According to ML-r2SCAN+rVV10, Ba3Ta3Ni2Te4Pd7 [P4/nmm] has an imaginary dielectric function ε_2 (interband only) at 5 eV of 7.53.

At the ML-r²SCAN level, GeLa8Y2 [C2/m, No. 12] shows an imaginary dielectric function ε_2 (interband only) at 5 eV of 4.14.

At the ML-r2SCAN+rVV10 level, AsNiPt [P-3m1, No. 164] shows an imaginary dielectric function ε_2 (interband only) at 5 eV of 7.83.

According to ML-r²SCAN, Al2TeV5 [Aea2, No. 41] has an imaginary dielectric function ε_2 (interband only) at 5 eV of 8.9.

According to ML-r²SCAN, LaAu2SnSi [P4/nmm] has an imaginary dielectric function ε_2 (interband only) at 5 eV of 7.19.

At the ML-r²SCAN level, BaMg2In5 [Immm] shows an imaginary dielectric function ε_2 (interband only) at 5 eV of 2.41.

According to ML-r²SCAN, Al2MnZr [Cmcm, No. 63] has an imaginary dielectric function ε_2 (interband only) at 5 eV of 9.7.

At the ML-r²SCAN level, Ca2Ga5Pd4 [Immm, No. 71] shows an imaginary dielectric function ε_2 (interband only) at 5 eV of 5.99.

At the ML-r²SCAN level, P2Rh2Zr [P-3m1, No. 164] shows an imaginary dielectric function ε_2 (interband only) at 5 eV of 9.1.

At the ML-r²SCAN level, Sc4In5Ni2 [P2/m] shows an imaginary dielectric function ε_2 (interband only) at 5 eV of 7.87.

According to ML-r²SCAN, InPd7Sn2 [I4/mmm, No. 139] has an imaginary dielectric function ε_2 (interband only) at 5 eV of 5.34.

According to ML-r²SCAN, GaRa3Ru2Sn6 [P2_1/m, No. 11] has an imaginary dielectric function ε_2 (interband only) at 5 eV of 6.69.

At the ML-r²SCAN level, CuFe2Zn2 [R-3m, No. 166] shows an imaginary dielectric function ε_2 (interband only) at 5 eV of 7.12.

According to ML-r²SCAN, Co14S5ScY4 [Cmm2, No. 35] has an imaginary dielectric function ε_2 (interband only) at 5 eV of 6.58.

At the ML-r2SCAN+rVV10 level, La6BiSb5 [C2/m] shows an imaginary dielectric function ε_2 (interband only) at 5 eV of 9.1.

At the ML-r²SCAN level, FeO6Ti3 [P6_322, No. 182] shows an imaginary dielectric function ε_2 (interband only) at 5 eV of 4.82.